Machine-learning estimates, not calculations

P63/mmc Zr(10-10) on Pm-3n Nb3Sn(100) was studied in ML-predicted r2SCAN+rVV10, where its separation work equals 4.06 J m-2.